Approximate values: calculated results with some random noise added.

When silicon contacted by amorphous Ti0.50Si0.50 (wide sample 1) with P in place of Si at site 8 of plane 5 (4 neighboring Si atoms) is treated with approximate HSE06 + SOC (Ansatz), the energy of segregation from the bulk is about -0.4 eV.
For Ga for Si in the film (site 14, with 6 Ti and 2 Si as neighbours) at a contact of amorphous Ti0.33Si0.67 on Si, sample 4, we find the approximate r²SCAN (VASP, relaxed) energy of segregation from the bulk to be about -0.54 eV.
With approximate HSE06 + SOC, the energy of segregation from the bulk for B for Si in the film (site 10, with 6 Ti and 1 Si as neighbours) at a contact of amorphous Ti0.50Si0.50 on Si, sample 17 is about -0.96 eV.
If approximate r²SCAN (VASP, relaxed, k points: 4) is used for B substituting for Si in plane 1 (site 1, 4 Si neighbors) at the a-Y0.33Si0.67/Si interface, sample 4, the resulting energy of segregation from the bulk is -0.32 eV.
